Estimates, from a fitted model

For each compound: ML-estimated band gap energy [eV]; ML-estimated highest zone-centre phonon frequency [THz]
Ru0.8Ir0.2S1.96: 1.30 13.8
Ga2GeTe2.92S0.08: 0.90 8.99
Ba3Sb2 (tribarium diantimonide): 0.81 3.95
Cd0.2Ga0.8Sb0.84Te0.16: 0.72 6.97
RbZn0.95Mg0.05F3: 7.78 12.5
Zr2PdS4: 0.93 11.2
Li1.9Na0.1CO3: 7.02 46.2
FeCdClO2: 2.05 19.7